Predictions of a model fitted to DFT for materials that may not exist (not first-principles results)

Q: What does ML-r²SCAN give for orthorhombic Sr$_4$GaSbO$_8$ in Cmmm (remark: without LO-TO splitting)?
A: The top zone-centre optical mode is 772 1/cm.

Q: What does ML-r2SCAN with HSE06's shift give for glassy SiO$_2$–ZrO$_2$ (96 mol% SiO$_2$, 4 mol% ZrO$_2$) (remark: a learned potential made the glass; this method failed a lab check)?
A: The estimated Tauc optical gap is 6.60 eV.

Q: What does ML-r2SCAN+U give for TmSiFe2O6 in P1 (remark: without LO-TO splitting)?
A: The top zone-centre optical mode is 816 1/cm.

Task: estimate the ML-r2SCAN+rVV10 result for orthorhombic K$_2$CoS$_2$ in Ccce.
Answer: effective hole mass 5.9 m_e

Q: What does ML-r2SCAN, quasi-harmonic to first order give for monoclinic Nd$_2$Os$_3$B$_5$ in C2?
A: The r2SCAN-calculated average linear thermal expansivity at T = 300 K is 5.6 ppm/K.

Task: estimate the ML-r²SCAN result for monoclinic Y$_2$HfMgTeO$_8$ in P2$_1$.
Answer: enthalpy of formation -3.05 eV per atom

Task: estimate the ML-r2SCAN+rVV10 result for triclinic BAsO$_3$Se in P1.
Answer: estimated band gap 1.87 eV

Task: estimate the ML-r2SCAN+rVV10 result for the (001) surface of In4Se5S in C2/m.
Answer: WF 5.93 eV

Q: What does ML-r2SCAN+rVV10 with HSE06 band edges give for RuAl(110) in contact with La$_2$SiO$_5$(100) (X1 oxyorthosilicate structure)?
A: The E$_c$ − E$_F$ at the interface is 2.64 eV.

Task: estimate the ML-r²SCAN result for the (110) surface of ThVC in P4/nmm.
Answer: surface energy per unit area 1.39 J/m²

Q: What does ML-r²SCAN give for tetragonal CaHf$_2$Pt$_2$(0 0 1) surface in I4/mmm?
A: The WF is 2.90 eV.

Q: What does ML-HSE06 with spin–orbit coupling give for the InAlAs (In fraction 0.4375)–InAsP (P fraction 0.75) heterointerface on InP(001) (remark: this method failed a lab check)?
A: The conduction band offset E$_c$(second layer) − E$_c$(first layer) is -0.43 eV.

Q: What does ML-r2SCAN+rVV10 give for K4CdCl6 in P4/mnc?
A: The CBM effective mass is 0.59 m_e.

Task: estimate the ML-r²SCAN result for cubic Ba$_4$Tm$_2$NbSbO$_{12}$ in Fm-3m.
Answer: CBM effective mass 1.37 m_e

Q: What does ML-r2SCAN+rVV10 give for glassy Nb$_2$O$_5$–HfO$_2$–SiO$_2$ (56.2 mol% Nb$_2$O$_5$, 31.2 mol% HfO$_2$, 12.5 mol% SiO$_2$) (remark: a learned potential made the glass)?
A: The formation energy E$_f$ is -3.01 eV per atom.

Task: estimate the ML-r2SCAN+rVV10 result for trigonal InAlTeO$_6$ in P321.
Answer: estimated band gap 2.89 eV

Task: estimate the ML-HSE result for orthorhombic Sc$_2$MgTe$_4$ in Pnma.
Answer: estimated band gap 1.39 eV

Task: estimate the ML model of a dielectric-dependent hybrid with spin–orbit coupling result for the KNbO$_3$–LaAl$_{0.75}$Y$_{0.25}$O$_3$ heterointerface on Sr$_{0.5}$Ca$_{0.5}$Zr$_{0.25}$Ti$_{0.75}$O$_3$(001) (remark: this method failed a lab check).
Answer: conduction band offset E$_c$(second layer) − E$_c$(first layer) 3.40 eV

Task: estimate the ML-r²SCAN result for rhombohedral BaGaF$_6$ in R-3m.
Answer: bulk modulus B 58 GPa

Q: What does ML-r2SCAN+rVV10 give for trigonal Sc$_2$TiS$_5$ in P-3m1?
A: The CBM effective mass is 1.03 m_e.

Q: What does an ML model of the study of adsorption in HSE06+D4 (starting from r2SCAN's structures) give for monoclinic RuOsP$_4$(0 0 1) surface in P2/m?
A: The adsorption energy E$_{ads}$ of CO calculated using HSE06 with the D4 dispersion correction is -1.87 eV.

Task: estimate the ML-HSE result for cubic barium metaniobate in Fd-3m.
Answer: estimated band gap 3.77 eV

Task: estimate the ML-HSE result for monoclinic LaAgCa$_2$Te$_4$ in P2/m.
Answer: estimated band gap 1.28 eV

Task: estimate the ML-r2SCAN+rVV10 result for tetragonal Nb$_3$B$_2$(100) on top of cubic LaB$_6$(111) (remark: this method failed a lab check).
Answer: work of separation W$_{sep}$ 3.07 J/m²

Q: What does ML-r²SCAN give for the (0001) surface of ScMo2N4 in P63/mmc?
A: The WF is 7.14 eV.

Q: What does ML-r²SCAN give for hexagonal KPuO$_2$(SeO$_3$) in P6$_3$/mmc (remark: without LO-TO splitting)?
A: The top zone-centre optical mode is 909 1/cm.

Task: estimate the ML-HSE result for monoclinic Sc$_5$TiN$_3$ in C2/m.
Answer: estimated band gap 0.00 eV

Task: estimate the ML-r2SCAN+rVV10 result for Sb$_2$Se$_2$O in bilayer form (remark: this method failed a lab check).
Answer: ideal work of separation 0.327 J/m²

Task: estimate the ML-r2SCAN+rVV10 result for glassy P$_2$O$_5$–Ga$_2$O$_3$ (74 mol% P$_2$O$_5$, 26 mol% Ga$_2$O$_3$) (remark: a learned potential made the glass).
Answer: mass density (ρ) 2.84 g/cm³

Task: estimate the ML-r²SCAN result for cubic Mn$_{13}$Ge$_3$(3 1 2) surface in Fm-3.
Answer: surface energy per unit area 1.46 J/m²

Task: estimate the ML-r²SCAN result for orthorhombic SrGa$_4$S$_7$(0 1 0) surface in Pmn2$_1$.
Answer: ionization potential 5.72 eV

Q: What does ML-r2SCAN+rVV10 with HSE06 band edges give for a PdTe$_2$ contact to monolayer SnS$_2$ (remark: this method failed a lab check)?
A: The E$_c$ − E$_F$ at the interface is 0.26 eV.